However they are worded, all statements below give machine-learned estimates of the named method's results, not calculations or measurements. Some random noise has been added.

Method: estimated r2SCAN meta-GGA; property: interfacial dopant segregation energy; structure: the Lu<sub>5</sub>Si<sub>3</sub>/Si (100) heterointerface hosting an extra Ru atom between lattice sites (remark: an idealized interface); value: -2.93 eV.
Going by estimated r2SCAN meta-GGA, the segregation energy (final minus initial energy as the dopant leaves the semiconductor interior for the best interface site) for one Au atom in an interstitial position at the Si (100) face beneath a layer of Ba (bcc) (remark: an idealized interface) should be -4.48 eV.
The entry for one Al atom in an interstitial position sitting between the Er film and the Si (100) surface (remark: an idealized interface) records the estimated r2SCAN meta-GGA segregation energy as -3.67 eV.
The short answer is that the estimated r2SCAN meta-GGA segregation energy for an interstitial Cu atom at the interface of Yb on Si (111) (remark: an idealized interface) is -2.2 eV.
We consider substitutional In on the Si site at the Si (110) face beneath a layer of TaB (remark: an idealized interface), for which the estimated r2SCAN meta-GGA interface segregation energy (referenced to the dopant inside the semiconductor, negative if the best interface site attracts it) is -1.9 eV.
[estimated r2SCAN meta-GGA] The minimum segregation energy (interface minus semiconductor interior, at the most favourable site) for the H_i defect at the buried interface of ScGe-covered Si (110) (remark: an idealized interface) is -1.69 eV.
Estimated r2SCAN meta-GGA puts the segregation energy for Nb at an interstitial site at an interface site in the Hf<sub>5</sub>Si<sub>3</sub>/Si (111) stack (remark: an idealized interface) at -2.4 eV.
Property: dopant segregation energy; system: one Zn atom in place of a host Si atom at the boundary between Si (110) and a film of HfN (remark: an idealized interface); estimated r2SCAN meta-GGA value: -1.6 eV.
As for the Sc interstitial at the junction of TiPt<sub>3</sub> and Si (111) (remark: an idealized interface), the best-site segregation energy with estimated r2SCAN meta-GGA comes out at -3.43 eV.
Result for the Fe interstitial placed at the YZn-on-Si (100) interface (remark: an idealized interface), estimated r2SCAN meta-GGA level, segregation energy (best interface site versus semiconductor bulk, negative values favour pile-up): -2.54 eV.
Applied to substitutional S located at the Si (100)/a-Ta<sub>0.7</sub>La<sub>0.3</sub>O<sub>2.2</sub> boundary (remark: an idealized interface; a learned potential made the glass), estimated r2SCAN meta-GGA gives the dopant segregation energy (best interface site relative to the semiconductor interior, negative if the interface is preferred) as -1.2 eV.
Method: estimated r2SCAN meta-GGA; property: minimum segregation energy (interface minus semiconductor interior, at the most favourable site); structure: interstitial H where Mo<sub>3</sub>Ge (A15) meets Ge (111) (remark: an idealized interface); value: -1.3 eV.
Question: For interstitial N at the boundary between Si (111) and a film of V<sub>3</sub>Sn (remark: an idealized interface), what is the segregation energy per atom (most stable interface position minus a position inside the semiconductor) in estimated r2SCAN meta-GGA? Answer: -1.4 eV.
The dopant segregation energy for one Ru atom in an interstitial position placed at the Y<sub>3</sub>Ge<sub>5</sub>-on-Si (111) interface (remark: an idealized interface), according to estimated r2SCAN meta-GGA, is -1.6 eV.
